Crystal	Space group	Case	Functional	Remark	Result
PtCoO2 on O-terminated diamond(110)	-	-	ML-r2SCAN	-	specific interfacial energy -0.54 J/m2
Al4Pt6Ir5(10-13) surface	P-3m1, #164	-	ML-RPBE	-	ΔE_C (RPBE) 1.62 eV
Mg3AcSb3	R-3, #148	point defect Sn_Ac	an ML model of the study of a defect (r2SCAN+rVV10, against HSE06's band edges)	further charges may be stable	defect formation enthalpy at mid-gap E_F under the growth conditions most favourable to the defect 0.75 eV
Pm-3m MgAu(110) on P-6m2 MoP(10-10), fit 3	-	-	ML-r2SCAN+rVV10	this method failed a lab check	work of separation W_sep 2.00 J/m2
Cu2Se3(110) surface	C2, #5	-	ML-r2SCAN+rVV10	-	surface formation energy 0.36 J/m2
Tl2P2S6(114) surface	Immm, #71	from the bulk band edges	ML-r2SCAN+rVV10	-	E_vac − E_VBM 5.95 eV
NaSbO3/PbSnO3 heterojunction, strained to CaTiO3 (001)	-	-	an ML model of a dielectric-dependent hybrid with spin–orbit coupling	this method failed a lab check	VBO (NaSbO3 relative to PbSnO3) -1.65 eV
strontium iodate (Sr(IO3)2)	P21, #4	point defect Al_Sr	ML-HSE06	further charges may be stable	charge-state transition level (+/0) referenced to the VBM 3.10 eV
PdSr4P2S8	P-1, #2	-	ML-r2SCAN and r2SCAN+rVV10	-	static dielectric constant ε_0 10.4
GaN channel with a Ca0.7Si0.3O1.3 dielectric	-	-	ML-r2SCAN with hybrid band edges	a learned potential made the glass; this method failed a lab check	ΔE_c (barrier for electrons) 2.09 eV
C20Br10O18Tb2	P-1	-	ML-r2SCAN+rVV10	-	bulk modulus B 18.5 GPa
barium copper tin sulfide (BaCu2SnS4)	P3121, #152	(11-20)-oriented surface, from the bulk band edges	ML-HSE06	-	E_vac − E_VBM 5.36 eV
Cmme Pb2OClF(010) on R-3m B6P(01-12)	-	-	ML-r2SCAN+rVV10 with HSE06 band edges	-	VBO (Pb2OClF relative to B6P) -0.70 eV
CsZn2BO3Cl2	R32, #155	point defect Va_Cs	ML-r2SCAN with HSE06 band edges	further charges may be stable	charge-state transition level (0/-) referenced to the VBM 1.41 eV
TiAlLa3S7(11-20) surface	P63, #173	from the bulk band edges	ML-r2SCAN	-	E_vac − E_VBM 2.75 eV
Th (111)/TiSe (10-10) interface, coincidence cell 2	-	-	ML-r2SCAN+rVV10	this method failed a lab check	work of separation W_sep 1.92 J/m2